Machine-learning estimates for known or invented materials (not first-principles results)

With ML-r2SCAN, we obtain for the cesium potassium calcium oxide Cs2K4Ca2O5 (space group C2/m) a hole eff. mass of 10.6 m_0.
With ML-r2SCAN+rVV10, we obtain for C18H38N4O8 (space group P-1) a hole eff. mass of 13.1 m_0.
With ML-r2SCAN+U, we obtain for K2MnSiO4 (space group Pca21) a hole eff. mass of 21.2 m_0.
Calculations on the cadmium indium aluminum sulfide CdInAlS4 (space group P2_1) with ML-r2SCAN yield a hole eff. mass of 1.67 m_0.
Calculations on the lanthanum magnesium aluminum sulfide La3MgAlS7 (space group P6_3) with an ML model of a calculation of effective masses (r2SCAN on HSE06's structure, without spin-orbit coupling) yield an avg. mh* of 1.31 m_0.
Calculations on Sr3Ga2O6 (space group R3c) with ML-r2SCAN+U yield a hole eff. mass of 10.0 m_0.
Calculations on the strontium cadmium tin oxide Sr2CdSn4O11 (space group I4/mmm) with ML-r2SCAN yield a hole eff. mass of 3.3 m_0.
Calculations on ZrSnSiO6 (space group P2/c) with ML-r2SCAN yield a hole eff. mass of 3.08 m_0.
With ML-r2SCAN+rVV10, we obtain for CH5SeOBr3 (space group P1) a hole eff. mass of 1.69 m_0.
With ML-r2SCAN+rVV10, we obtain for Ag2MnSiS4 (space group I-42m) a hole eff. mass of 1.99 m_0.
Calculations on the zinc manganese iodide Zn2MnI6 (space group I-4) with ML-r2SCAN+U+rVV10 yield a hole eff. mass of 2.23 m_0.
Calculations on the cerium silver fluoride CeAgF5 (space group C2/c) with ML-r2SCAN yield a hole eff. mass of 8.5 m_0.
Calculations on C10H10Br6N2O2Pa (space group P-1) with ML-r2SCAN+rVV10 yield a hole eff. mass of 11.4 m_0.
Calculations on H2C5NF2 (space group R-3m) with ML-r2SCAN+rVV10 yield a hole eff. mass of 2.91 m_0.
With ML-r2SCAN, we obtain for LaCuO2Cl (space group Imma) a hole eff. mass of 1.20 m_0.
With ML-r2SCAN+U, we obtain for the strontium cobalt niobium oxide Sr2CoNbO6 (space group I4/mmm) a hole eff. mass of 1.58 m_0.
Calculations on Ba5TaMo4O9F21 (space group P1) with ML-r2SCAN yield a hole eff. mass of 19.6 m_0.
With ML-r2SCAN+U, we obtain for Mn3MoO6 (space group R3) a hole eff. mass of 3.11 m_0.
Calculations on LaCdSbO (space group P6_222) with ML-r2SCAN yield a hole eff. mass of 0.36 m_0.
With an ML model of a calculation of effective masses (r2SCAN on HSE06+D3's structure, without spin-orbit coupling), we obtain for GeS2 (space group I-42d) an avg. mh* of 1.28 m_0.
Calculations on the rubidium mercury chloride Rb3Hg2Cl7 (space group I4/mmm) with ML-r2SCAN+rVV10 yield a hole eff. mass of 0.93 m_0.
Calculations on S15H8F3SbO2 (space group Cc) with ML-r2SCAN+rVV10 yield a hole eff. mass of 8.0 m_0.
Calculations on GaSBr (space group Pca21) with ML-r2SCAN+rVV10 yield a hole eff. mass of 2.48 m_0.
Calculations on Cd4Ba3Si3O12Se (space group P-1) with ML-r2SCAN yield a hole eff. mass of 6.7 m_0.